Output of a DFT surrogate (not calculations):

GeSi2N4 (space group Fd-3m, no. 227) by ML-r2SCAN -> high-frequency dielectric constant 5.21
Mg4NiO6H2 (space group P-3, no. 147) by ML-HSE06 -> high-frequency dielectric constant 3.04
CuSO3 (space group Pmna, no. 53) by ML-r2SCAN -> electronic dielectric permittivity ε_el (r2SCAN meta-GGA) 4.02
Li10Mg2Cd3Cl12F8 (space group P-1) by ML-r2SCAN -> electronic dielectric permittivity ε_el (r2SCAN meta-GGA) 2.66
C2H8Sn2Te6LiCsO (space group Cmcm, no. 63) by ML-HSE06 -> high-frequency dielectric constant 7.17
Li2Ta2TeSF8 (space group P4/n) by ML-r²SCANh -> high-frequency dielectric constant 2.95
ZrNbYO6 (space group C2/m, no. 12) by ML-HSE06, on the structure from r²SCAN -> high-frequency dielectric constant 4.14
Zn5Te7As8Se6S4 (space group P-1, no. 2) by ML-r²SCAN and r²SCAN+rVV10 -> high-frequency dielectric constant 13.9
cesium calcium fluoride (space group P4_2/ncm, no. 138) by ML-HSE06 -> high-frequency dielectric constant 2.19
Mn10Si3Ge2S20 (space group Pnma) by ML-r²SCAN and r²SCAN+rVV10 -> high-frequency dielectric constant 6.64
Na2KPO4 (space group P2_1/c, no. 14) by ML-r2SCAN -> high-frequency dielectric constant 2.27
PaFrS3 (space group Pm-3m, no. 221) by ML-r2SCAN -> electronic dielectric permittivity ε_el (r2SCAN meta-GGA) 7.72